Estimated by a model fitted to DFT

Within estimated r2SCAN, Br interstitial with charge +3 in monoclinic HfO2 is found to have a diffusion barrier of 2.39 eV. Within ML-predicted HSE06, C on O's site next to Lu on Zr's site in monoclinic ZrO2 (remark: shallow levels aren't counted) is found to have an energy of the +5/+3 transition below the conduction band bottom of 2.62 eV. The -1 state of the Au_Si–V_Si complex in SiC (4H) was studied in ML-estimated HSE06, where its energy barrier for diffusion (excluding formation) equals 4.66 eV. The Ga_Al substitutional defect adjacent to Nb on the Al sublattice in wurtzite AlN was studied in ML-predicted HSE06 (remark: shallow levels aren't counted), where its transition level above valence band (+2/+1) equals 3.01 eV. The Te_O-V_O pair in the 0 charge state in TiO2 (P42/mnm) (rutile) was studied in ML-predicted r2SCAN, where its diffusion barrier equals 2.86 eV. Within estimated hybrid DFT (HSE06), C on Si's site next to interstitial vanadium (V, which isn't a vacancy) in diamond cubic Si (Fd-3m) (remark: shallow levels aren't counted) is found to have a transition level below conduction band (+2/+1) of 0.82 eV. Within surrogate HSE06, the P_S substitutional defect paired with a single Li atom replacing Zn at nearest-neighbour distance in zinc-blende ZnS is found to have a binding energy of the 0 complex of 0.84 eV. Within estimated HSE06, interstitial H next to interstitial Mn in zinc-blende BN is found to have an energy released by the reaction H_i(0) + Mn_i(+1) → H_i–Mn_i(+1) of 2.35 eV. Interstitial Ga diffusion in BeO (P63mc) (wurtzite, charge +1) was studied in ML-predicted r2SCAN, where its diffusion barrier equals 0.88 eV. The B_Si-F_N pair in sinoite (Si2N2O) was studied in ML-estimated HSE06, where its E_B (neutral) equals 3.92 eV. Within ML-estimated HSE06, a manganese atom at an interstitial site beside substitutional oxygen on the nitrogen sublattice in wurtzite GaN (P63mc) (remark: shallow levels aren't counted) is found to have a E_C − ε(+1/0) of 0.12 eV. Within estimated HSE06, an extra, interstitial Na atom beside a Ge_i interstitial in diamond-cubic Ge (Fd-3m) (remark: shallow levels aren't counted) is found to have a distance of the +3/+1 level below the conduction band of 0.65 eV. Within surrogate HSE06, interstitially diffusing Pt in the +2 charge state in InP (F-43m) (zinc-blende) is found to have a migration enthalpy of 1.17 eV. Within surrogate HSE06, Ca on the La sublattice with N substituting for O as its nearest neighbour in A-La2O3 (remark: shallow levels aren't counted) is found to have a transition level above valence band (+2/+1) of 1.94 eV. Within ML-HSE06, interstitial Ga atoms, q = +1 in ZrSiO4 (I41/amd) (zircon-type) is found to have a migration enthalpy of 0.29 eV. Within ML-predicted HSE06, Sn at a site normally held by Zn next to substitutional Be on the Ga site in InGaZnO4 (P2/m) (an ordered alloy) (remark: shallow levels aren't counted) is found to have a ε(+2/+1) above the valence band maximum of 0.08 eV.